Surrogate-model predictions

| Compound | Method | Remark | Interfacial work of separation [J/m²] |
|---|---|---|---|
| Ni3P(110) [I-4] deposited on PtCoO2(0001) [R-3m] | ML-predicted r²SCAN+rVV10 | - | 4.4 |
| Ag(001)/Mo2C(101) | ML-predicted r²SCAN+rVV10 | this method has passed no lab check, and failed one on pairs that react | 2.53 |
| Fm-3m PrH2(110) on Pm-3m PaIr3(110) | ML-predicted r²SCAN+rVV10 | - | 3.78 |
| Cr5B3(101) [I4/mcm] deposited on HoHg(100) [Pm-3m] | ML-predicted r²SCAN+rVV10 | - | 3.93 |
| TaNi2(001) [I4/mmm] deposited on Zr5Te6(11-20) [P-3m1] | ML-predicted r²SCAN+rVV10 | - | 2.85 |
| TiW(100) [Fd-3m] [bcc (100)] deposited on TaC(100) [Fm-3m] | ML-predicted r²SCAN+rVV10 | - | 5.14 |
| Rb2Te(110) [Fm-3m] deposited on TiS3(10-1) [P21/m] | ML-predicted r²SCAN+rVV10 | - | 0.37 |
| Au(111) [Fm-3m] deposited on TiTe2(0001) [P-3m1] | ML-predicted r²SCAN+rVV10 | - | 0.79 |
| P6/mmm YSi2(11-20) on P4/mmm Sr2Nb5O9(001) | ML-predicted r²SCAN+rVV10 | - | 1.14 |
| ZnGa2S4(100) [I-4] deposited on Ca2Ta2O7(100) [Fd-3m] | ML-predicted r²SCAN+rVV10 | - | 1.05 |
| P21/m ZrTe3(001) on P3121 IrGe4(10-11) | ML-predicted r²SCAN+rVV10 | - | 0.51 |
| IrO2(100) [P42/mnm] deposited on Ar(111) [Fm-3m] | ML-predicted r²SCAN+rVV10 | this method failed a lab check: work of separation | 0.24 |